To the reader: each result here is what a machine-learned model estimates the named functional would give, not a calculation or measurement. Some random noise has been added.

The surrogate HSE06 value of the neutral complex binding energy for one C atom in place of a host Ge atom adjacent to the Zn_i defect in SiGe, ordered as zinc blende (the real alloy is random) is about 0.72 eV.
Entry for one Ru atom in an interstitial position as a nearest neighbour of substitutional Sb on the C site in SiC (P63mc): surrogate HSE06 pair stabilization energy (energy saved by combining two neutral defects into a neutral complex) = about -0.07 eV.
The surrogate r2SCAN segregation energy (negative when the best interface site is more stable than a site inside the semiconductor) for ScZn12 on Si(111) with one P atom in place of a host Si atom at the interface (remark: an idealized interface) is -0.2 eV.
The surrogate r2SCAN prediction for the relaxed separation work of Ta2C(01-12) (anti-CdI2 structure) coated with Pd(111), with 6.6e14 Zr atoms per square centimetre at the boundary (remark: not checked against measurements) is 3.37 J/m².
The neutral-pair binding energy obtained with surrogate HSE06 for the nearest-neighbour configuration of the Cu-on-Ga substitution and Ag substituting for Ga in β-Ga2O3 is 0.8 eV.
Result for a single Cr interstitial at an interface site in the amorphous Ga0.7La0.3O1.5/Si(001) stack (remark: an idealized interface; a learned potential made the glass), surrogate r2SCAN level, solute segregation energy (energy with the dopant at its preferred interface site less that with it in the semiconductor): 0.11 eV.
The short answer is that the surrogate HSE06 neutral-state binding energy for a pair of adjacent defects in ZnTe (F-43m) comprising an interstitial W atom and C substituting for Te is about 3.3 eV.
